- P63/mmc MoTe2(0001) on F-43m ZnTe(110), fit 3: ML-r2SCAN+rVV10 with HSE06 band edges valence offset (film less substrate) 0.3 eV
- LiH(100)/Cu$_{2}$O(110) heterojunction: ML-r2SCAN+rVV10 with HSE06 band edges valence offset (film less substrate) -1.0 eV
- CaSO$_{4}$(001)/InN(10$\bar{1}$0) heterojunction: ML-r2SCAN+rVV10 with HSE06 band edges valence offset (film less substrate) -2.7 eV
- CaAl$_{4}$O$_{7}$(110)/LiI(100) heterojunction: ML-r2SCAN+rVV10 with HSE06 band edges valence offset (film less substrate) -1.9 eV
- Fm-3m MgO(100) on R-3m TlBiS2(10-14): ML-r2SCAN+rVV10 with HSE06 band edges valence offset (film less substrate) -2.0 eV
- HfO$_{2}$(001) [Pbca]/Ba$_{2}$OTe(001) heterojunction: ML-r2SCAN+rVV10 with HSE06 band edges valence offset (film less substrate) -3.3 eV
- LuPO$_{4}$(110)/BaTe(100) heterojunction: ML-r2SCAN+rVV10 with HSE06 band edges valence offset (film less substrate) -4.1 eV
- orthorhombic BaTiO$_{3}$(010)/Lu$_{2}$SiO$_{5}$(10$\bar{1}$) heterojunction: ML-r2SCAN+rVV10 with HSE06 band edges valence offset (film less substrate) 0.2 eV
- P4/nmm NdOBr(001) on I-42m Cu2ZnSiTe4(001): ML-r2SCAN+rVV10 with HSE06 band edges (remark: 4f levels left out) valence offset (film less substrate) -3.3 eV
- RbO(011)/SiO$_{2}$(101) [P4$_{1}$2$_{1}$2] heterojunction: ML-r2SCAN+rVV10 with HSE06 band edges valence offset (film less substrate) 4.7 eV
- YVO$_{4}$(100)/LaSb$_{5}$O$_{12}$(10$\bar{1}$1) heterojunction: ML-r2SCAN+rVV10 with HSE06 band edges valence offset (film less substrate) -0.7 eV
- ZrOS(110)/Rb$_{2}$TeCl$_{6}$(110) heterojunction: ML-r2SCAN+rVV10 with HSE06 band edges valence offset (film less substrate) 0.9 eV
- Pnnm RuP2(101) on Fm-3m MgSe(100): ML-r2SCAN+rVV10 with HSE06 band edges valence offset (film less substrate) 1.1 eV
- P63/mmc SrAgP(0001) on P63/mmc MoTe2(0001), fit 2: ML-r2SCAN+rVV10 with HSE06 band edges valence offset (film less substrate) 1.1 eV
- BAs(111)B/SrSi$_{6}$N$_{8}$(100) heterojunction: ML-r2SCAN+rVV10 with HSE06 band edges valence offset (film less substrate) 2.5 eV
- InSiTe$_{3}$(0001)/GaAs(100) heterojunction: ML-r2SCAN+rVV10 with HSE06 band edges valence offset (film less substrate) -0.8 eV
- HoNiSb(110)/BaZrO$_{3}$(110) heterojunction: ML-r2SCAN+rVV10 with HSE06 band edges (remark: 4f levels left out) valence offset (film less substrate) 4.0 eV
- CuGaSe$_{2}$(110)/CuInSe$_{2}$(110) heterojunction: ML-r2SCAN+rVV10 with HSE06 band edges valence offset (film less substrate) 0.0 eV
- GdNbO$_{4}$(010)/SrTiO$_{3}$(100) heterojunction: ML-r2SCAN+rVV10 with HSE06 band edges (remark: 4f levels left out) valence offset (film less substrate) -1.2 eV
- AgBr(110)/MoSe$_{2}$(0001) heterojunction: ML-r2SCAN+rVV10 with HSE06 band edges valence offset (film less substrate) -0.6 eV
- TiO$_{2}$(100) [P4$_{2}$/mnm]/Cr$_{2}$O$_{3}$(10$\bar{1}$1) heterojunction, fit 2: ML-r2SCAN+rVV10 with HSE06 band edges valence offset (film less substrate) -0.5 eV
- F-43m AlAs(110) on Pnma Ca2Ge(001): ML-r2SCAN+rVV10 with HSE06 band edges valence offset (film less substrate) -1.3 eV
- CuGaSe$_{2}$(101)/La$_{2}$SiO$_{5}$(10$\bar{1}$) heterojunction: ML-r2SCAN+rVV10 with HSE06 band edges valence offset (film less substrate) 2.4 eV
- P4/nmm PbClF(001) on P63/mmc SrCuAs(10-12): ML-r2SCAN+rVV10 with HSE06 band edges valence offset (film less substrate) -4.1 eV
- ZnSiN$_{2}$(010)/SnS$_{2}$(0001) heterojunction: ML-r2SCAN+rVV10 with HSE06 band edges valence offset (film less substrate) 0.4 eV
- SnO$_{2}$(110)/SrMg$_{2}$Sb$_{2}$(0001) heterojunction: ML-r2SCAN+rVV10 with HSE06 band edges valence offset (film less substrate) -3.2 eV
- SrF$_{2}$(111)/ZrSiO$_{4}$(110) heterojunction, fit 2: ML-r2SCAN+rVV10 with HSE06 band edges valence offset (film less substrate) -1.7 eV
- LuNbO$_{4}$(010)/hexagonal ZnS(10$\bar{1}$0) [4H polytype] heterojunction: ML-r2SCAN+rVV10 with HSE06 band edges valence offset (film less substrate) -2.4 eV
- Fm-3m BaF2(110) on P-421m BaTe3(100): ML-r2SCAN+rVV10 with HSE06 band edges valence offset (film less substrate) -3.3 eV
- Sb$_{2}$S$_{3}$(100)/CuAlTe$_{2}$(001) heterojunction: ML-r2SCAN+rVV10 with HSE06 band edges valence offset (film less substrate) -0.3 eV
- ZnTe(110)/LiCl(100) heterojunction: ML-r2SCAN+rVV10 with HSE06 band edges valence offset (film less substrate) 2.6 eV
- TiCoSb(100)/ZnSe(100) heterojunction: ML-r2SCAN+rVV10 with HSE06 band edges valence offset (film less substrate) 0.6 eV